Crystal & Symmetry & System & Functional & Remark & Result \\
\hline
La2YGdO6 & P2_1/c, No. 14 & - & ML-r²SCAN & - & bulk modulus B 137 GPa \\
Si0.5Al0.5Ox glass & - & - & ML-r²SCAN & a learned potential made the glass & estimated band gap including tail states 4.6 eV \\
Si-Ba-Lu-O-N glass (cation ratio Si:Ba:Lu = 55:36:9, N/(N+O) = 0.5) & - & - & ML-r²SCAN & a learned potential made the glass & dielectric constant κ (static) 12 \\
amorphous Zr73Pd27 oxide & - & - & ML-r2SCAN+rVV10 & a learned potential made the glass & ρ 5.7 g/cm^3 \\
orthorhombic CsS(010)/trigonal Se(10-10) heterointerface & - & - & ML-r2SCAN+rVV10 with HSE06 band edges & - & barrier height for holes going from CsS to Se 0.4 eV \\
PbHfO3/Ba0.5Pb0.5Sn0.5Ti0.5O3 heterojunction (substrate: PbHf0.75Sn0.25O3(001)) & - & - & an ML model of a dielectric-dependent hybrid with spin–orbit coupling & this method failed a lab check & barrier height for holes going from PbHfO3 to Ba0.5Pb0.5Sn0.5Ti0.5O3 0.5 eV \\
Mo & Im-3m & dilute Se solute & ML-r²SCAN & - & impurity solution energy relative to its pure element 1.5 eV \\
Bi2SnSe4 & R-3m & - & ML-HSE06+D3 & - & estimated E_g 0.6 eV \\